Values estimated by a neural network for real and hypothetical materials:

When S in the Ru matrix (T = 400 K) is calculated with ML-r2SCAN, the free energy of grain boundary segregation is -1.71 eV. We ran ML-r2SCAN on S in the Au matrix (T = 700 K) and found that its free energy of grain boundary segregation is -0.66 eV. We ran ML-r2SCAN on F in Ta at 600 K and found that its free energy of grain boundary segregation is -1.43 eV. When Bi in the Ag matrix (T = 600 K) is calculated with ML-r2SCAN, the free energy of grain boundary segregation is -0.33 eV. When Rh in the Cu matrix (T = 550 K) is calculated with ML-r2SCAN, the free energy of grain boundary segregation is -0.13 eV. When Ta in the Rh matrix (T = 650 K) is calculated with ML-r2SCAN, the free energy of grain boundary segregation is -0.18 eV. We ran ML-r2SCAN on Zn in the W matrix (T = 600 K) and found that its free energy of grain boundary segregation is -0.91 eV. We ran ML-r2SCAN on Ga in the Al matrix (T = 500 K) and found that its free energy of grain boundary segregation is -0.24 eV.